# Learned estimates of DFT results for possibly hypothetical materials (not first-principles results)

When Ba3Zn in contact with a-HfO2 is calculated with ML-DFT-r2SCAN (remark: a learned potential made the glass), the rigid work of separation is 2.41 J/m².
When W3Pt in contact with a-ZrO2 is calculated with ML-DFT-r2SCAN (remark: a learned potential made the glass), the rigid work of separation is 2.99 J/m².
We ran ML-DFT-r2SCAN on crystalline MoAlN2 on amorphous HfSiO4 (remark: a learned potential made the glass) and found that its rigid work of separation is 1.68 J/m².
When crystalline Ru3Ir in contact with a-ZrO2 is calculated with ML-DFT-r2SCAN (remark: a learned potential made the glass), the rigid work of separation is 1.62 J/m².
When crystalline Mo3WC4 in contact with a-Al2O3, with 7 interfacial O atoms per nm² is calculated with ML-DFT-r2SCAN (remark: a learned potential made the glass), the rigid work of separation is 1.80 J/m².
When ZrIr in contact with a-SiO2 is calculated with ML-DFT-r2SCAN (remark: a learned potential made the glass), the rigid work of separation is 2.16 J/m².
When crystalline W3Ir on amorphous HfO2 with 4.5 O/nm² between them is calculated with ML-DFT-r2SCAN (remark: a learned potential made the glass), the rigid work of separation is 3.04 J/m².
When HfSc in contact with a-Al2O3, with 4.5 interfacial O atoms per nm² is calculated with ML-DFT-r2SCAN (remark: a learned potential made the glass), the rigid work of separation is 3.34 J/m².
When Zr3Fe in contact with a-Al2O3 is calculated with ML-DFT-r2SCAN (remark: a learned potential made the glass), the rigid work of separation is 3.37 J/m².
When crystalline Ti3V in contact with a-HfSiO4 is calculated with ML-DFT-r2SCAN (remark: a learned potential made the glass), the rigid work of separation is 3.56 J/m².
We ran ML-DFT-r2SCAN on crystalline CrNb in contact with a-ZrO2, with 2 interfacial O atoms per nm² (remark: a learned potential made the glass) and found that its rigid work of separation is 3.47 J/m².
When Zn on amorphous Al2O3 with 2 O/nm² between them is calculated with ML-DFT-r2SCAN (remark: a learned potential made the glass), the rigid work of separation is 1.82 J/m².
When PtW in contact with a-HfO2, with 2 interfacial O atoms per nm² is calculated with ML-DFT-r2SCAN (remark: a learned potential made the glass), the rigid work of separation is 2.85 J/m².
When Ti3Os in contact with a-Al2O3, with 2 interfacial O atoms per nm² is calculated with ML-DFT-r2SCAN (remark: a learned potential made the glass), the rigid work of separation is 3.40 J/m².
We ran ML-DFT-r2SCAN on Co3Ir in contact with a-Al2O3, with 4.5 interfacial O atoms per nm² (remark: a learned potential made the glass) and found that its rigid work of separation is 1.99 J/m².
When crystalline Ta3ZrC4 in contact with a-SiO2 is calculated with ML-DFT-r2SCAN (remark: a learned potential made the glass), the rigid work of separation is 1.04 J/m².